Approximate values from a learned model for known or invented materials (not calculations).

ML-r2SCAN meta-GGA predicts that Ti2Ni4Sb3MoPd (Amm2) has a shear modulus of elasticity of 53 GPa. an ML model of a dielectric-dependent hybrid with spin–orbit coupling predicts that the potassium tantalate–strontium stannate heterointerface grown on PbTiO3(001) (remark: this method failed a lab check) has a conduction-band edge of the second layer above that of the first layer of 0.37 eV. ML-r2SCAN meta-GGA gives an amorphous SiO2/HfO2 stack with an oxide layer whose cations are 75% protactinium and 25% lithium (remark: a learned potential made the glass; this method failed a lab check; the HfO2 is largely crystalline) a threshold-voltage change (ΔV_TH) of -0.410 V. ML-r2SCAN meta-GGA gives tetragonal HgGaInSe4 (I-4, No. 82) (remark: without LO-TO splitting) an ω_max(Γ) of 245 cm-1. ML-r²SCAN+rVV10 predicts that triclinic RbCaLa3Mg9As10 (P-1, No. 2) has a shear modulus of elasticity of 31.3 GPa. ML-HSE06 hybrid DFT predicts that RbNpOF4 (Pca21) (remark: without LO-TO splitting) has an ω_max(Γ) of 783 cm-1. ML-r²SCAN+rVV10 with HSE06 band edges predicts that P4/mbm Hf3Ge2(100) on P-3m1 BaMg2Sb2(0001) (remark: this method failed a lab check) has an n-type Schottky barrier height of 0.27 eV. ML-r²SCAN+rVV10 predicts that neutral V_Se in orthorhombic NaYSe2 (Pmmn, No. 59) (under selenium-rich conditions) has a defect formation energy of 4.88 eV. ML-r2SCAN meta-GGA gives α-KAl(NH2)4 an effective mass of electrons of 0.48 mₑ. ML-HSE06 with spin–orbit coupling gives the In0.5Al0.5As0.6875Sb0.3125–In0.125Al0.5625Ga0.3125As0.3125Sb0.6875 heterointerface grown on InAs(110) (remark: this method failed a lab check) a conduction-band edge of the second layer above that of the first layer of 0.43 eV. ML-r²SCAN+rVV10 with HSE06 band edges predicts that cesium auride (110) deposited on orthorhombic barium titanate (100) has a valence-band edge of the film above that of the substrate of 2.82 eV. ML-r²SCAN+rVV10 with HSE06 band edges gives R-3c IrF3(01-12) on Fm-3m MnS(100) a valence-band edge of the film above that of the substrate of -0.08 eV. ML-r2SCAN meta-GGA gives Cs4Tl2Ti2O7 (P21/c) an ε(0) of 11.2. ML-r²SCAN+rVV10 predicts that triclinic Na5Ge2Se5(111) surface (P-1, No. 2) has a surface energy per unit area of 0.37 J m⁻². ML-r²SCAN with HSE06 band edges predicts that V_S in orthorhombic Bi2S3 (Fddd, No. 70) (remark: further charges may be stable) has a (+1/0) defect level above the top of the valence band of 1.39 eV. ML-r2SCAN meta-GGA predicts that tetragonal Y8Au (I4/mmm, No. 139) has a shear modulus of elasticity of 21.8 GPa. ML-r²SCAN+rVV10 with HSE06 band edges gives the monolayer arsenene/nickel monoaluminide (110) interface (remark: this method failed a lab check) an n-type Schottky barrier height of 0.66 eV. ML-r2SCAN meta-GGA gives neutral V_As in rhombohedral AsSi6Te8 (R-3, No. 148) (under arsenic-rich conditions) a defect formation energy of 0.74 eV. ML-r2SCAN meta-GGA gives hexagonal WS3(10-10) surface (P6, No. 168) an ionization energy of 5.56 eV. ML-r²SCAN+U, with HSE06's ε∞ predicts that AlWO3 (R3c) has an ε(0) of 11.8. ML-r²SCAN+rVV10 with HSE06 band edges gives F-43m VFeSb(110) on Pn-3m Cu2O(110) a valence-band edge of the film above that of the substrate of 0.63 eV. ML-r2SCAN meta-GGA gives the (231) surface of MnCu4 (I4/m) a workfunction of 4.37 eV. ML-r²SCAN+rVV10 gives amorphous (ZrO2)0.542(SiO2)0.328(Al2O3)0.13 (remark: a learned potential made the glass) a formation energy relative to the pure elements of -3.33 eV per atom. an ML model of a dielectric-dependent hybrid with spin–orbit coupling predicts that Ba0.5Ca0.5Zr0.75Ge0.25O3/SrZrO3 on Sr0.5Pb0.5TiO3(001) (remark: this method failed a lab check) has a valence-band edge of the first layer above that of the second layer of 0.07 eV.